# Predictions of a model fitted to DFT for possibly hypothetical materials (not first-principles results)

ML-r²SCAN+rVV10 run on Sr2MgWO6 [Fm-3m] finished: estimated energy gap = 3.28 eV
ML-DFT-r2SCAN run on Y3SiN [Cmcm] finished: estimated energy gap = 0.00 eV